Predictions of a model fitted to DFT for possibly hypothetical materials (not simulated directly)

With ML-r2SCAN meta-GGA, we obtain for Na4RuO4 (P-1) (at 300 K) a κ_L (isotopically pure) of 3.4 W/m-K.